Surrogate-model predictions

We ran ML-predicted HSE06 on W on the Hf sublattice immediately neighbouring one La atom in place of a host Hf atom in ferroelectric orthorhombic HfO2 (remark: shallow levels aren't counted) and found that its +1/0 ionization level above the VBM is 3.2 eV.
We ran ML-HSE06 on an interstitial vanadium atom complexed with As at a substitutional site in Si-I (remark: shallow levels aren't counted) and found that its trap level Et − Ev (+/0) is 0.82 eV.
When Ge on Al's site next to interstitial Cl in sapphire (Al2O3) is calculated with ML-predicted HSE06 (remark: shallow levels aren't counted), the transition level above valence band (0/-2) is 5.8 eV.
We ran ML-HSE06 on a nearest-neighbor pair of Ti in place of one Si atom and substitutional Cl on the C sublattice in 4H-SiC (P63mc) (remark: shallow levels aren't counted) and found that its thermodynamic charge transition level (+3/+2) from the valence band is 1.33 eV.